Estimates, from a fitted model

Columns: ML-estimated formation energy [eV/atom]; ML-estimated Young's modulus [GPa]
Cl6 Mn1 Rb4: -2.10, 24
In1 Li2 (space group Cmcm): -0.26, 47
lanthanum monoxide: -3.13, 170
Ag7 As1 O6: -0.53, 47
Ag3 Co1 Ta3 V3: 0.04, 170
Sn3Ni2 (space group P-3m1): -0.25, 120
Br6 Hg7 P8 Rb2: -0.48, 33
C1 F1 Gd1 (space group R-3m): -2.16, 130
C2 Ni1 Sm1: -0.42, 230
Cl12 N1 Sb3: -0.67, 14
Ca1 Dy2 S4: -2.37, 80
Mn1 O1 Sc3: -1.37, 140
Na4Ga23: -0.10, 54
Hf1 Zr2: -0.05, 110
phosphorus trifluoride: -2.43, 9
Cl1 H1 O3: -0.28, 19
Br6 Pb1 Rb2: -1.31, 15
Ge3 I21 Lu1 Rb6: -1.03, 13
AgGdF4 (space group P-6): -3.27, 72
Bi2 Fe1 (space group Pnnm): 0.13, 69
Si6Br10O7 (space group P21/m): -1.95, 18
Zr0.2Sc0.8Al3: -0.47, 160
BiS0.5Se0.5I (space group Pnma): -0.38, 29
As2 C3 Co1: 0.57, 90